Approximate values from a learned model for real and hypothetical materials (not simulated directly):

Cd₃Te₄Zn (No. 121), zinc interstitial (Znᵢ), growth conditions most conducive to defect formation / ML-r2SCAN+rVV10 with HSE06 band edges (remark: further charges may be stable) / formation energy with the Fermi level at midgap: 1.47 eV
AgGaTeSe (I212121), interstitial S / an ML model of the study of a defect (r2SCAN+rVV10, against HSE06's band edges) (remark: further charges may be stable) / defect formation enthalpy at mid-gap E_F under the growth conditions most favourable to the defect: 1.62 eV